Estimates for ideal, clean interfaces

At the ML-estimated r2SCAN+rVV10 level, P6<sub>3</sub>/mmc Nb<sub>4</sub>AlC<sub>3</sub> (0001) on top of Fd-3m YPt<sub>2</sub> (110) shows a separation work of 4.16 J/m2.

At the ML-estimated r2SCAN+rVV10 level, P4/nmm NdSF (001) on top of P6<sub>3</sub>/mmc GaSe (0001) shows a separation work of 0.24 J/m2.

At the ML-estimated r2SCAN+rVV10 level, Fm-3m Na<sub>2</sub>O (110) on top of C2/c Ta<sub>2</sub>O<sub>5</sub> (100) shows a separation work of 1.21 J/m2.

At the ML-estimated r2SCAN+rVV10 level, C2/m TiO (001) on top of I4<sub>1</sub>md NbAs (001) shows a separation work of 2.95 J/m2.

At the ML-estimated r2SCAN+rVV10 level, P6<sub>3</sub>mc ZnO (10-10) on top of R-3m RbSmSe<sub>2</sub> (10-11) shows a separation work of 0.65 J/m2.

At the ML-estimated r2SCAN+rVV10 level, P6<sub>3</sub>mc AlN (10-10) on top of R-3 Y<sub>6</sub>WO<sub>12</sub> (01-12) shows a separation work of 1.98 J/m2.

At the ML-estimated r2SCAN+rVV10 level, a film of AgMg (110) on V-terminated 211 MAX-type V<sub>2</sub>AlC (0001) (remark: this method has passed no lab check, and failed one on pairs that react) shows an ideal work of separation (W<sub>sep</sub>) of 3.31 J/m2.

At the ML-estimated r2SCAN+rVV10 level, I4/mmm TiAl3(101) on Ibam V6Si5(010) shows a separation work of 3.56 J/m2.

According to ML-estimated r2SCAN+rVV10, Im-3 IrAs<sub>3</sub> (100) on top of P6<sub>3</sub>mc InN (11-20) has a separation work of 1.73 J/m2.

At the ML-estimated r2SCAN+rVV10 level, P4/nmm ZrSiS(001) on P4/mmm K2PtCl4(201) (remark: this method failed a lab check: work of separation) shows a separation work of 0.28 J/m2.

According to ML-estimated r2SCAN+rVV10, a film of CuAu (101) on B-terminated aluminium diboride-type YB<sub>2</sub> (0001) (remark: this method has passed no lab check, and failed one on pairs that react) has an ideal work of separation (W<sub>sep</sub>) of 3.74 J/m2.

At the ML-estimated r2SCAN+rVV10 level, Cmcm ZrSi(010) on I-4 Cu2ZnSnSe4(100) (remark: this method failed a lab check: work of separation) shows a separation work of 1.41 J/m2.

At the ML-estimated r2SCAN+rVV10 level, a film of Ca (001) on shcherbinaite-type V<sub>2</sub>O<sub>5</sub> (001) (remark: this method failed a lab check: a work of adhesion's change between two substrates) shows an ideal work of separation (W<sub>sep</sub>) of 3.42 J/m2.

At the ML-estimated r2SCAN+rVV10 level, Fm-3m HoTe(100) on P42/mnm Ti2N(110) shows a separation work of 2.15 J/m2.

According to ML-estimated r2SCAN+rVV10, R3c BaB<sub>2</sub>O<sub>4</sub> (11-20) on top of R-3m Cs<sub>2</sub>O (0001) has a separation work of 0.33 J/m2.

At the ML-estimated r2SCAN+rVV10 level, Pm-3m LaB<sub>6</sub> (111) on top of P4/mmm TiAlN<sub>2</sub> (001) [rock salt (100)] shows a separation work of 1.61 J/m2.

At the ML-estimated r2SCAN+rVV10 level, Pm-3m SrTl(110) on I41md TaP(001) shows a separation work of 2.64 J/m2.

At the ML-estimated r2SCAN+rVV10 level, a film of Os (0001) on cubic perovskite-type SrMoO<sub>3</sub> (110) (remark: this method has passed no lab check, and failed one on pairs that react) shows an ideal work of separation (W<sub>sep</sub>) of 2.32 J/m2.

At the ML-estimated r2SCAN+rVV10 level, P63mc AlN(10-10) on P2/c MgWO4(010) shows a separation work of 1.95 J/m2.

At the ML-estimated r2SCAN+rVV10 level, P6<sub>3</sub>/mmc Re (0001) on top of P4/mmm TiAl (001) shows a separation work of 5.48 J/m2.

According to ML-estimated r2SCAN+rVV10, Fm-3m Li<sub>2</sub>S (110) on top of P4<sub>1</sub>2<sub>1</sub>2 SiO<sub>2</sub> (100) has a separation work of 2.05 J/m2.

According to ML-estimated r2SCAN+rVV10, barium nickelate (11-20) (P6_3/mmc) grown on strontium cyanamide (11-20) (R-3m) has a separation work of 0.85 J/m2.

According to ML-estimated r2SCAN+rVV10, P6<sub>3</sub>/mmc Er (0001) on top of Fm-3m KF (100) (remark: this method failed a lab check: work of separation) has a separation work of 0.4 J/m2.

According to ML-estimated r2SCAN+rVV10, I4/mmm HfH<sub>2</sub> (101) on top of Pmc2<sub>1</sub> AlInN<sub>2</sub> (110) [wurtzite (10-10)] (remark: this method failed a lab check: work of separation) has a separation work of 2.51 J/m2.

According to ML-estimated r2SCAN+rVV10, R-3m PtCoO<sub>2</sub> (0001) on top of P6<sub>3</sub>/mmc Tm (10-11) has a separation work of 6.47 J/m2.

At the ML-estimated r2SCAN+rVV10 level, Fm-3m Pd (100) on top of Fm-3m CdF<sub>2</sub> (111) (remark: this method failed a lab check: work of separation) shows a separation work of 0.81 J/m2.

According to ML-estimated r2SCAN+rVV10, Fm-3m DyH<sub>2</sub> (111) on top of R-3m KLaTe<sub>2</sub> (11-20) (remark: this method failed a lab check: work of separation) has a separation work of 0.75 J/m2.

At the ML-estimated r2SCAN+rVV10 level, F-43m BAs (110) on top of P2<sub>1</sub>2<sub>1</sub>2<sub>1</sub> ZnO<sub>2</sub>H<sub>2</sub> (001) shows a separation work of 1.79 J/m2.

At the ML-estimated r2SCAN+rVV10 level, Cmcm ScGe (010) on top of Pnma IrGe (001) shows a separation work of 2.5 J/m2.

According to ML-estimated r2SCAN+rVV10, Ir(111) on MoC(10−10) (tungsten carbide structure) (remark: this method has passed no lab check, and failed one on pairs that react) has an ideal work of separation (W<sub>sep</sub>) of 4.76 J/m2.

According to ML-estimated r2SCAN+rVV10, Pm-3m TbZn (100) on top of P2<sub>1</sub>/c ZrO<sub>2</sub> (110) (remark: this method failed a lab check: work of separation) has a separation work of 2.13 J/m2.

According to ML-estimated r2SCAN+rVV10, Pm-3n Mo<sub>3</sub>Si (111) on top of P6<sub>3</sub>/mmc Ru (10-10) has a separation work of 5.14 J/m2.